Machine-learning estimates, not calculations

ML-predicted r²SCAN+rVV10 run on YNiBi (110) [F-43m] with a PdS (110) [P42/m] overlayer finished: work of separation per unit area = 1.9 J m-2
ML-predicted r²SCAN+rVV10 run on CuAl (001) [C2/m] with an Ac (100) [Fm-3m] overlayer finished: work of separation per unit area = 2.7 J m-2
ML-predicted r²SCAN+rVV10 run on MgTe2 (100) [Pa-3] with a Ni2Si (100) [Pnma] overlayer (remark: this method failed a lab check: work of separation) finished: work of separation per unit area = 1.7 J m-2
ML-predicted r²SCAN+rVV10 run on V2GaC (0001) [P63/mmc] with a Pt2Si (100) [I4/mmm] overlayer finished: work of separation per unit area = 4.7 J m-2
ML-predicted r²SCAN+rVV10 run on Ba3GeO (010) [Pnma] with a Nb3Te4 (10-10) [P63/m] overlayer (remark: this method failed a lab check: work of separation) finished: work of separation per unit area = 1 J m-2
ML-predicted r²SCAN+rVV10 run on Ba3V2O8 (0001) [R-3m] with a Mg2GeO4 (111) [Fd-3m] overlayer finished: work of separation per unit area = 2 J m-2
ML-predicted r²SCAN+rVV10 run on Te (10-10) [P3121] with a BeSiN2 (100) [Pna21] overlayer finished: work of separation per unit area = 0.8 J m-2
ML-predicted r²SCAN+rVV10 run on MoTe2 (0001) [P63/mmc] with a MoO2 (100) [P42/mnm] overlayer (remark: this method failed a lab check: work of separation) finished: work of separation per unit area = 0.3 J m-2